Machine-learning estimates for known or invented materials (not first-principles results)

Calculations on SrCrSe₂O₈ (R3̄) with ML-r²SCAN+U and HSE06 yield a static relative permittivity of 12.7.
With ML-r²SCANh, we obtain for Sn4Zr3TiO12 (Pm) a static relative permittivity of 28.5.